Surrogate-model predictions

Calculations on the -1 state of F on Si moving with a neighbouring V_Si in SiC (F-43m) (3C) with ML-r2SCAN yield a diffusion barrier of 5.83 eV.
With surrogate HSE06, we obtain for N on interstitial sites in charge state +3 in BAs (F-43m) (zinc-blende) a migration barrier of 1.63 eV.
Calculations on interstitially diffusing Mo, q = +4 in SnO2 (P42/mnm) (rutile) with ML-HSE06 yield a migration enthalpy of 1.49 eV.
Calculations on migration of interstitial As in AlN (P63mc) (wurtzite, charge +1) with surrogate r2SCAN yield a migration barrier of 1.17 eV.
Calculations on interstitial Co atoms carrying total charge +2 in Sc2O3 (bixbyite) with estimated HSE06 yield a migration barrier of 1.47 eV.
Calculations on Hf-site Fe with an adjacent Hf vacancy in charge state -3 in monoclinic HfO2 with ML-predicted HSE06 yield a migration barrier of 2.97 eV.
Calculations on mobile interstitial Si carrying total charge +2 in ZrO2 (P42/nmc) (tetragonal) with surrogate HSE06 yield a rate-limiting migration barrier of 1.72 eV.
With estimated r2SCAN, we obtain for interstitial vanadium diffusion in WS2 (P6_3/mmc) (bulk 2H, q=+2) a migration barrier of 1.4 eV.
Calculations on the interstitial Si atom in the -2 charge state in GaP (zinc-blende) with surrogate r2SCAN yield an activation energy for migration of 0.95 eV.
With estimated r2SCAN, we obtain for Co in interstitial configuration in charge state +3 in AlAs (F-43m) (zinc-blende) a rate-limiting migration barrier of 1.18 eV.
Calculations on W_int in charge state +2 in TiO2 (anatase) with ML-estimated r2SCAN yield an activation energy for migration of 1.86 eV.
Calculations on B in interstitial configuration [+1] in ZnO (wurtzite) with ML-estimated r2SCAN yield a migration energy of 1.08 eV.
Calculations on B_i in Ir (Fm-3m) (fcc) with surrogate r2SCAN yield a migration energy of 1.29 eV.
Calculations on Ta migration by the vacancy mechanism in Ga2O3 (C2/m) (β-phase, on Ga's site, paired with a vacancy of Ga, charge -1) with ML-r2SCAN yield a hopping barrier for long-range diffusion of 2.71 eV.
With ML-r2SCAN, we obtain for the +1 state of Pd interstitial in Cu2O (Pn-3m) (cuprite) a migration energy of 0.56 eV.
With ML-estimated HSE06, we obtain for Se substituting Te and migrating via a Te vacancy [+2] in CdTe (F-43m) (zinc-blende) a migration energy of 1.2 eV.
With estimated r2SCAN, we obtain for substitutional F on the O sublattice diffusing with a O vacancy with charge +1 in BeO (wurtzite) a migration enthalpy of 4.65 eV.
Calculations on P(i)(+3) in α-quartz SiO2 with ML-estimated r2SCAN yield an energy barrier for diffusion (excluding formation) of 1.31 eV.
Calculations on interstitially diffusing Si in the +2 charge state in fluorite CaF2 with surrogate r2SCAN yield a migration barrier of 1.5 eV.
Calculations on the +3 state of I_O bound to a nearest-neighbour O vacancy in GeO2 (α-quartz) with ML-predicted r2SCAN yield a migration barrier of 2.89 eV.
With surrogate r2SCAN, we obtain for As atom at an interstitial site with charge +3 in LiTaO3 (rhombohedral) a migration barrier of 1.85 eV.
Calculations on mobile interstitial Sr [+2] in In0.5Ga0.5As, with In and Ga in alternate (001) planes (the real alloy is mostly random) with estimated HSE06 yield a kinetic barrier to long-range diffusion of 1.24 eV.
With surrogate r2SCAN, we obtain for interstitial vanadium diffusion in bulk 2H-WSe2 (2+ charge state) a migration barrier of 1.45 eV.
Calculations on Cl atom at an interstitial site in the +3 charge state in wurtzite GaN with ML-HSE06 yield a migration barrier of 1.54 eV.